Neither calculated nor measured, every value below is a machine-learned model's estimate of what the named method would find. Some random noise has been added.

The surrogate r2SCAN functional places the work of adhesion (energy per area to part the interface into relaxed surfaces, leaving the impurity where the energy is lower) for the Mo(110)-on-La2SiO5(-101) (X1 oxyorthosilicate structure) interface carrying 9.0 atoms of Cl per square nanometre (remark: not checked against measurements) at 0.1 J/m2.
In the surrogate r2SCAN+rVV10 description of the Bi(0001)/tugarinovite-type MoO2(-101) interface with 3.0 atoms of S per square nanometre (remark: this method has passed no lab check, and failed one on pairs that react), the work of separation after relaxation is 0.39 J/m².
The short answer is that the surrogate r2SCAN+rVV10 film-substrate work of separation (including relaxation, with the impurity remaining on the surface where it is more stable) for a film of Pt(111) on La-ended La2SiO5(010) (X1 oxyorthosilicate structure) with F at 9.7 atoms per nm² at the interface (remark: this method failed a lab check: a work of adhesion's change between two substrates) is about 0.93 J/m2.
In surrogate r2SCAN, the relaxed separation work associated with the Tl(0001)-on-rock salt-type TaN(110) interface carrying F at 0.25 monolayer coverage (remark: not checked against measurements) is 0.8 J/m².
Within the surrogate r2SCAN approximation, the relaxed work of separation (cost per unit area of detaching the film, with the impurity on the more favourable face) for the Al(001)/C40-type TaSi2(0001) stack with 8.1 H atoms per square nanometre between the layers (remark: not checked against measurements) takes the value about 1.47 J/m².
The short answer is that the surrogate r2SCAN+rVV10 film-substrate work of separation (including relaxation, with the impurity remaining on the surface where it is more stable) for Pt(111) on scheelite-type SrMoO4(001) with Si at an areal density of 3.4 nm^-2 trapped beneath the film (remark: this method failed a lab check: a work of adhesion's change between two substrates) is about 1.03 J/m2.
The surrogate r2SCAN+rVV10 value of the relaxed work of separation (impurity left on the energetically preferred surface) for HfC(110) (rock salt structure) coated with Al(001), with N at a coverage of 1/3 ML at the boundary (remark: this method has passed no lab check, and failed one on pairs that react) is 2.9 J/m2.
The interfacial work of separation obtained with surrogate r2SCAN+rVV10 for a film of Ca(111) on N-ended Ta2N(11-21) (ε-Fe2N structure) with C at 1.25 monolayer coverage at the interface (remark: this method has passed no lab check, and failed one on pairs that react) is 1.02 J/m2.
The predicted relaxed work of adhesion for TiSi-ended Ti5Si3(0001) (Mn5Si3 structure) covered first with O at a coverage of 1/4 ML and then with TiN(001) (remark: this method has passed no lab check, and failed one on pairs that react), using surrogate r2SCAN+rVV10, is 1.6 J/m².
Note on TiN(001) on SiC(110) (zinc blende structure) with 2.8e14 atoms/cm² of Cl where the two meet (remark: not checked against measurements): impurity-modified work of separation with surrogate r2SCAN is about 0.2 J/m2.
Turning to the Pd(001)/O-ended PtCoO2(0001) (delafossite structure) junction incorporating 0.91 ML of N (remark: not checked against measurements), the surrogate r2SCAN relaxed work of separation (cost per unit area of detaching the film, with the impurity on the more favourable face) amounts to 0.07 J/m2.
The table lists the surrogate r2SCAN+rVV10 relaxed separation work for a film of Al(001) on MoSi2(001) (molybdenum disilicide structure) with a sheet density of 3.3e14 C atoms per cm² at the interface (remark: this method has passed no lab check, and failed one on pairs that react) as about 2.23 J/m2.
